Properties predicted by machine learning for possibly hypothetical materials (not simulated directly).

With ML-r2SCAN+rVV10 with HSE06 band edges, we obtain for Fm-3m Ag(111) on Pn-3m SiC2N4(100) (remark: this method failed a lab check) an electron barrier of 3.46 eV.